{"formula": "LuSbO4", "sg": "C2/c, monoclinic", "case": "native antimony interstitial (Sb_{i})", "xc": "ML-r²SCAN with HSE06 band edges", "remark": "further charges may be stable", "transition level ε(0/-) measured from the VBM [eV]": 3.86}